monoclinic Ag2HgSiTe3S (Cm, monoclinic) by ML-r2SCAN+rVV10 → lattice contribution to the thermal conductivity at 300 K (directional average, single isotope per element, r2SCAN + BTE) 0.4 W m-1 K-1
amorphous Ga0.6Hf0.4O1.7 on monolayer WSe2 by ML-r2SCAN with hybrid band edges (remark: a learned potential made the glass; this method failed a lab check) → electron barrier height 0.4 eV
orthorhombic SnMoTeO6 (P2_12_12, orthorhombic), interstitial O (O_i) by ML-r2SCAN+rVV10 with HSE06 band edges (remark: further charges may be stable) → (+/0) donor level above the valence band 0.9 eV
tetragonal Rb4I3BrCl4 (I-4, tetragonal), (116) surface, from the bulk band edges by ML-r2SCAN+rVV10 → ionization potential 6.0 eV
triclinic C20H25NO5 (P1, triclinic) by ML-r2SCAN+rVV10 → hole eff. mass 13 mₑ
amorphous SiO2/HfO2 with an oxide layer of 75% Ta and 25% W by ML-r2SCAN meta-GGA (remark: a learned potential made the glass; this method failed a lab check; the HfO2 is largely crystalline) → ΔVth -0.23 V
amorphous In33S67 by ML-r2SCAN+rVV10 (remark: a learned potential made the glass) → per-atom formation energy -0.5 eV atom⁻¹
non-crystalline Hf0.78Y0.22O1.49N0.26 by ML-r2SCAN+rVV10 (remark: a learned potential made the glass) → Young's modulus 144 GPa
amorphous Cr37H30Zr33 at 1.795 g/cm³ by ML-r2SCAN+rVV10 (remark: a learned potential made the glass) → Young's modulus 90 GPa
orthorhombic La2OSe2 (Pnma, orthorhombic) by ML-r2SCAN+rVV10 → CBM effective mass 0.7 mₑ
I4/mcm FeSn2(110) on R-3 ZnPdF6(01-12) by ML-r2SCAN+rVV10 with HSE06 band edges (remark: this method failed a lab check) → Schottky barrier Φn 0.7 eV
orthorhombic Ca3SiO (Imma, orthorhombic), F substitutional on O (FO), in the growth that favours it most by ML-r2SCAN with HSE06 band edges (remark: further charges may be stable) → formation energy for EF in the middle of the band gap 0.6 eV
rhombohedral Ca-Zn-Al compound CaZn17Al (R3m, rhombohedral) by ML-r2SCAN meta-GGA → B0 83 GPa
hexagonal La3Sn3Bi3S17 (lanthanum tin bismuth sulfide) (P6_3/mmc, hexagonal) by ML-r2SCAN+rVV10 → hole eff. mass 2.3 mₑ
ZrCr2/In2AsP(110) by ML-r2SCAN meta-GGA → interface energy per unit area -0.3 J/m^2
RuAl(110) contact to ML WSi2N4 by ML-r2SCAN+rVV10 with HSE06 band edges (remark: this method failed a lab check) → Schottky barrier Φn 1.2 eV